Learned estimates of DFT results for known or invented materials (not calculations)

At the ML-r2SCAN level, KCs₂Sb₂O₇ in I4/mmm, No. 139 shows a smallest principal plasma frequency of 0.3 eV.

According to ML-r2SCAN, Ti3Ru3Pt2 in Pmmm has an incompressibility K of 244 GPa.